Compound & Method & Electron barrier [eV] \\
\hline
magnesium oxide (110)–calcium (111) interface & ML-r2SCAN+rVV10 with HSE06 band edges & 2.1 \\